Surrogate-model predictions for known or invented materials.

We ran ML-r2SCAN+rVV10 on a-Se₀.₅₂As₀.₂₇S₀.₂₁ (remark: a learned potential made the glass) and found that its formation energy is 0.01 eV/atom.
When amorphous Se76Ge21Ga3 oxide is calculated with ML-r2SCAN+rVV10 (remark: a learned potential made the glass), the formation energy is -1.23 eV/atom.
We ran ML-r²SCAN on amorphous Fe71P13Ba7B9 (remark: a learned potential made the glass) and found that its formation energy is -0.06 eV/atom.
We ran ML-r2SCAN+rVV10 on a-P₀.₈₃Nb₀.₁₇Ox (remark: a learned potential made the glass) and found that its formation energy is -2.31 eV/atom.
When amorphous Ca65Si35 oxide is calculated with ML-r2SCAN+rVV10 (remark: a learned potential made the glass), the formation energy is -3.25 eV/atom.
We ran ML-r2SCAN+rVV10 on amorphous Ni49Se27Ga24 (remark: a learned potential made the glass) and found that its formation energy is -0.32 eV/atom.
We ran ML-r2SCAN+rVV10 on amorphous Ge18S71Te11 (remark: a learned potential made the glass) and found that its formation energy is -0.09 eV/atom.
When amorphous W68P32 oxynitride with 22% N is calculated with ML-r2SCAN+rVV10 (remark: a learned potential made the glass), the formation energy is -2.02 eV/atom.
When a-Ga₀.₇₈Al₀.₂₂Ox is calculated with ML-r2SCAN+rVV10 (remark: a learned potential made the glass), the formation energy is -2.26 eV/atom.
We ran ML-r2SCAN+rVV10 on a-Sn₀.₅₃In₀.₃₃Zn₀.₁₄Ox (remark: a learned potential made the glass) and found that its formation energy is -1.74 eV/atom.
When a-Ti₀.₈₃Ba₀.₁₇O₁.₈₃ is calculated with ML-r2SCAN+rVV10 (remark: a learned potential made the glass), the formation energy is -3.37 eV/atom.
When a-Ag₀.₄₃Ge₀.₃₃S₀.₂₄ is calculated with ML-r2SCAN+rVV10 (remark: a learned potential made the glass), the formation energy is 0.05 eV/atom.
We ran ML-r2SCAN+rVV10 on a-Ti₀.₇₄La₀.₂₆O₁.₈₇ (remark: a learned potential made the glass) and found that its formation energy is -3.49 eV/atom.
We ran ML-r2SCAN+rVV10 on a-Zr₀.₆Zn₀.₂₂Al₀.₁₈O₁.₆₉ (remark: a learned potential made the glass) and found that its formation energy is -3.25 eV/atom.
We ran ML-r2SCAN+rVV10 on amorphous Si85Li15 oxide (remark: a learned potential made the glass) and found that its formation energy is -2.93 eV/atom.
We ran ML-r2SCAN+rVV10 on amorphous lutetium hafnium silicon oxynitride (Hf/(Lu+Hf+Si) = 0.43, Si/(Lu+Hf+Si) = 0.11, N/(N+O) = 0.13) (remark: a learned potential made the glass) and found that its formation energy is -3.39 eV/atom.